Machine-learning estimates for real and hypothetical materials

Compound, Symmetry, Case, Theory, Remark, E_form at the VBM (q = 0) [eV]
C₁₃H₂₀O₃, P1̄, "native hydrogen interstitial, under the most favorable growth conditions for the defect", ML-r2SCAN with HSE06 band edges, further charges may be stable, 2.04
BaGe(PO₄)₂, C2/m, "interstitial hydrogen atom, under the most favorable growth conditions for the defect", ML-r2SCAN with HSE06 band edges, further charges may be stable, 3.01
Mg₂Cd₅Ga₂Sb₂TeS₆, R3m, "oxygen replacing sulfur, under the most favorable growth conditions for the defect", ML-r2SCAN+rVV10 with HSE06 band edges, further charges may be stable, 1.28
Li₃NpV₂Se₆, P1̄, "antisite neptunium on the lithium sublattice, under the most favorable growth conditions for the defect", ML-r2SCAN+rVV10 with HSE06 band edges, further charges may be stable, 0.94
Ba3Ta6C4O26, P-62m, "Cr on Ta's site, in the growth that favours it most", ML-r2SCAN with HSE06 band edges, further charges may be stable, 1.23
Cu₂HfTe₂Se, C2/m, "interstitial hydrogen atom, under the most favorable growth conditions for the defect", ML-r2SCAN with HSE06 band edges, further charges may be stable, 1.93
Cu₂ZnSn₂S₅, Cm, "sulfur vacancy, under the most favorable growth conditions for the defect", ML-r2SCAN with HSE06 band edges, further charges may be stable, 1.09
cotunnite-type calcium fluoride, -, "interstitial hydrogen atom, under the most favorable growth conditions for the defect", ML-r2SCAN with HSE06 band edges, further charges may be stable, 3.89
CdGaPS, R3m, "oxygen replacing phosphorus, under the most favorable growth conditions for the defect", ML-r2SCAN with HSE06 band edges, further charges may be stable, 2.47
Ga₂Si₂O₇, P2₁/c, "chlorine replacing oxygen, under the most favorable growth conditions for the defect", ML-r2SCAN with HSE06 band edges, further charges may be stable, 3.28
CsPt₂S₃, R3̄m, "sulfur vacancy, under the most favorable growth conditions for the defect", ML-r2SCAN with HSE06 band edges, further charges may be stable, 1.61
barium sulphide (BaS), Fm3̄m, "sodium replacing barium, under the most favorable growth conditions for the defect", ML-r2SCAN+rVV10 with HSE06 band edges, further charges may be stable, 1.20
Sc₁₀Se₁₉, P4₂/n, "nitrogen replacing selenium, under the most favorable growth conditions for the defect", ML-r2SCAN with HSE06 band edges, further charges may be stable, 2.96
Ga27As26N, P1, "Mg on Ga's site, in the growth that favours it most", ML-r2SCAN with HSE06 band edges, further charges may be stable, 0.75
Ga₃O₃(PO₄), R3m, "titanium replacing gallium, under the most favorable growth conditions for the defect", ML-r2SCAN with HSE06 band edges, further charges may be stable, 1.04
Cd₇ZnTe₈, F4̄3m, "chlorine replacing tellurium, under the most favorable growth conditions for the defect", ML-r2SCAN+rVV10 with HSE06 band edges, further charges may be stable, 1.26